WC(10$\bar{1}$1) (P$\bar{6}$m2)/CdCN$_2$(01$\bar{1}$2) (R$\bar{3}$m) interface by ML-r²SCAN+rVV10 with HSE06 band edges (remark: this method failed a lab check) => Φ$_{Bn}$ 1.6 eV
PdSi(111) (Pnma)/Cu$_2$HgGeS$_4$(110) (I$\bar{4}$2m) interface by ML-r²SCAN+rVV10 with HSE06 band edges (remark: this method failed a lab check) => Φ$_{Bn}$ 0.3 eV
ZrTe(10$\bar{1}$1) (P$\bar{6}$m2)/RbSmO$_2$(10$\bar{1}$4) (R$\bar{3}$m) interface, coincidence cell 2 by ML-r²SCAN+rVV10 with HSE06 band edges (remark: this method failed a lab check; 4f levels left out) => Φ$_{Bn}$ 0.6 eV
CuAl(001) (C2/m)/NaCl(100) (Fm$\bar{3}$m) interface by ML-r²SCAN+rVV10 with HSE06 band edges (remark: this method failed a lab check) => Φ$_{Bn}$ 2.3 eV
Pt$_2$B(0001) (P6$_3$/mmc)/ZrO$_2$(110) (P2$_1$/c) interface by ML-r²SCAN+rVV10 with HSE06 band edges (remark: this method failed a lab check) => Φ$_{Bn}$ 2.2 eV
SiTe$_2$(0001) (P$\bar{3}$m1)/KAs(001) (P2$_1$2$_1$2$_1$) interface by ML-r²SCAN+rVV10 with HSE06 band edges (remark: this method failed a lab check) => Φ$_{Bn}$ 1.1 eV
ThGe(100) (Fm$\bar{3}$m)/Lu$_2$Si$_2$O$_7$(110) (C2/m) interface by ML-r²SCAN+rVV10 with HSE06 band edges (remark: this method failed a lab check) => Φ$_{Bn}$ 1.8 eV
Hf(0001) (P6$_3$/mmc)/CdS(10$\bar{1}$0) (P6$_3$mc) interface by ML-r²SCAN+rVV10 with HSE06 band edges (remark: this method failed a lab check) => Φ$_{Bn}$ 0.1 eV